# Neural-network predictions for materials that may not exist (not simulated directly)

ML-r²SCAN+rVV10 gives IGTO glass (Sn:In:Ga = 51:37:12) (remark: a learned potential made the glass) an elastic modulus (E) of 120 GPa.

an ML model of the study of adsorption in HSE06 (starting from r²SCAN's structures) gives Al4 Dy1 Pt4 Rh3 Si2(001) in Cm, no. 8 a HSE06 adsorption energy of N of 0.0 eV.